# Approximate values from a learned model for real and hypothetical materials (not first-principles results)

Compound & Symmetry & System & Method & Remark & Result \\
\hline
Ge4Se9 & Pca21 & N on Se's site & ML-hybrid DFT (HSE06) & further charges may be stable & (0/-1) charge transition level above the VBM 1.02 eV \\
Ir$_{3}$Cu$_{3}$S$_{8}$ & R$\bar{3}$m & - & ML-DFT (r2SCAN) & - & estimated bandgap energy 0.00 eV \\